# Approximate values from a learned model (not simulated directly)

Cmcm TlI(001) on C2/c Y2SiO5(10-1) | ML-r2SCAN+rVV10 with HSE06 band edges | ΔE_v (TlI relative to Y2SiO5) 2.3 eV
rhombohedral RbTbS2(10-14)/monoclinic As2Te3(001) heterostructure | ML-r2SCAN+rVV10 with HSE06 band edges (remark: 4f levels left out) | ΔE_v (RbTbS2 relative to As2Te3) -1.0 eV
γ-Bi2MoO6(110)/zinc-blende BeTe(110) heterostructure | ML-r2SCAN+rVV10 with HSE06 band edges | ΔE_v (Bi2MoO6 relative to BeTe) -2.9 eV
tetragonal ScPO4(100)/tetragonal SnO2(110) heterostructure | ML-r2SCAN+rVV10 with HSE06 band edges | ΔE_v (ScPO4 relative to SnO2) -0.6 eV
Fm-3m K2O(111) on P63/mmc InGaO3(0001) | ML-r2SCAN+rVV10 with HSE06 band edges | ΔE_v (K2O relative to InGaO3) 3.1 eV
monoclinic Lu2WO6(001)/tetragonal MgH2(110) heterostructure | ML-r2SCAN+rVV10 with HSE06 band edges | ΔE_v (Lu2WO6 relative to MgH2) -1.6 eV
cubic YN(100)/orthorhombic FeP2(010) heterostructure | ML-r2SCAN+rVV10 with HSE06 band edges | ΔE_v (YN relative to FeP2) 0.8 eV
R-3m RbYS2(0001) on P63/mmc BaAgP(10-10) | ML-r2SCAN+rVV10 with HSE06 band edges | ΔE_v (RbYS2 relative to BaAgP) -0.3 eV
Immm Li2PdO2(001) on Pbca HfO2(010) | ML-r2SCAN+rVV10 with HSE06 band edges | ΔE_v (Li2PdO2 relative to HfO2) 1.2 eV
cubic Cs2TeCl6(110)/pyrochlore Gd2Ti2O7(100) heterostructure | ML-r2SCAN+rVV10 with HSE06 band edges (remark: 4f levels left out) | ΔE_v (Cs2TeCl6 relative to Gd2Ti2O7) 0.3 eV
I-42m Ag2BaGeS4(100) on P63/mmc MoSe2(0001) | ML-r2SCAN+rVV10 with HSE06 band edges | ΔE_v (Ag2BaGeS4 relative to MoSe2) 0.0 eV
I4/mmm Ca4Bi2O(001) on Fm-3m MgO(100) | ML-r2SCAN+rVV10 with HSE06 band edges | ΔE_v (Ca4Bi2O relative to MgO) 3.7 eV
rhombohedral Al4C3(0001)/antifluorite Mg2Si(111) heterostructure | ML-r2SCAN+rVV10 with HSE06 band edges | ΔE_v (Al4C3 relative to Mg2Si) -1.3 eV
rhombohedral LaSb5O12(10-14)/columbite CaNb2O6(010) heterostructure | ML-r2SCAN+rVV10 with HSE06 band edges | ΔE_v (LaSb5O12 relative to CaNb2O6) 0.5 eV
R-3m SrCN2(11-20) on F-43m SiGe(110) | ML-r2SCAN+rVV10 with HSE06 band edges | ΔE_v (SrCN2 relative to SiGe) -3.0 eV
C2/c SrGa4O7(110) on I4/mmm Ca2ZnN2(001) | ML-r2SCAN+rVV10 with HSE06 band edges | ΔE_v (SrGa4O7 relative to Ca2ZnN2) -3.2 eV
Pnma Ca2Sn(001) on Pnma Sb2S3(100) | ML-r2SCAN+rVV10 with HSE06 band edges | ΔE_v (Ca2Sn relative to Sb2S3) 1.5 eV
trigonal ZrSe2(0001)/rhombohedral SrNiF6(10-10) heterostructure | ML-r2SCAN+rVV10 with HSE06 band edges | ΔE_v (ZrSe2 relative to SrNiF6) 3.5 eV
cubic MgAl2O4(100)/cubic RuSi(110) heterostructure | ML-r2SCAN+rVV10 with HSE06 band edges | ΔE_v (MgAl2O4 relative to RuSi) -4.3 eV
hexagonal BeO(11-20)/pyrochlore Ca2Nb2O7(110) heterostructure | ML-r2SCAN+rVV10 with HSE06 band edges | ΔE_v (BeO relative to Ca2Nb2O7) -1.8 eV
R-3m La2GeI2(0001) on Pmc21 InGaN2(010) [wurtzite (10-10)] | ML-r2SCAN+rVV10 with HSE06 band edges | ΔE_v (La2GeI2 relative to InGaN2) 0.4 eV
P-6m2 InSe(0001) on Fm-3m HfO2(110) | ML-r2SCAN+rVV10 with HSE06 band edges | ΔE_v (InSe relative to HfO2) 0.7 eV
Fd-3m Gd2Ti2O7(110) on P-4m2 InAlP2(100) [zincblende (110)] | ML-r2SCAN+rVV10 with HSE06 band edges (remark: 4f levels left out) | ΔE_v (Gd2Ti2O7 relative to InAlP2) -2.8 eV
rhombohedral AlF3(10-14)/cubic Ge(100) heterostructure | ML-r2SCAN+rVV10 with HSE06 band edges | ΔE_v (AlF3 relative to Ge) -7.2 eV
orthorhombic Sr3Sn2O7(100)/hexagonal MoTe2(0001) heterostructure | ML-r2SCAN+rVV10 with HSE06 band edges | ΔE_v (Sr3Sn2O7 relative to MoTe2) -0.7 eV
cubic ZnGa2O4(111)/phase III KNO3(11-20) heterostructure | ML-r2SCAN+rVV10 with HSE06 band edges | ΔE_v (ZnGa2O4 relative to KNO3) 1.5 eV
trigonal Ge2Sb2Te5(0001)/scheelite-type CaZnF4(112) heterostructure | ML-r2SCAN+rVV10 with HSE06 band edges | ΔE_v (Ge2Sb2Te5 relative to CaZnF4) 5.3 eV
R-3c AlF3(10-14) on P4mm BaTiO3(210) | ML-r2SCAN+rVV10 with HSE06 band edges | ΔE_v (AlF3 relative to BaTiO3) -4.4 eV
cubic BaF2(111)/hexagonal MoTe2(0001) heterostructure | ML-r2SCAN+rVV10 with HSE06 band edges | ΔE_v (BaF2 relative to MoTe2) -4.0 eV
P4/nmm AgLaOS(102) on Fm-3m Rb2PbCl6(100) | ML-r2SCAN+rVV10 with HSE06 band edges | ΔE_v (AgLaOS relative to Rb2PbCl6) 1.9 eV
trigonal GeO2(10-10)/tetragonal CuGaSe2(110) heterostructure | ML-r2SCAN+rVV10 with HSE06 band edges | ΔE_v (GeO2 relative to CuGaSe2) -3.1 eV
cubic PbSe(100)/hexagonal MoSe2(0001) heterostructure | ML-r2SCAN+rVV10 with HSE06 band edges | ΔE_v (PbSe relative to MoSe2) 0.7 eV